Surrogate-model predictions

1. bulk 2H-MoS2, Hf in place of one Mo atom beside a Ba atom occupying a Mo site: ML-HSE06 (remark: shallow levels aren't counted) 0/-1 level, VBM-referenced 0.27 eV
2. zinc-blende InP (space group F-43m), B_In substitutional defect immediately neighbouring the Fe_i defect: ML-HSE06 (remark: shallow levels aren't counted) thermodynamic charge transition level (+1/0) from the valence band 1.05 eV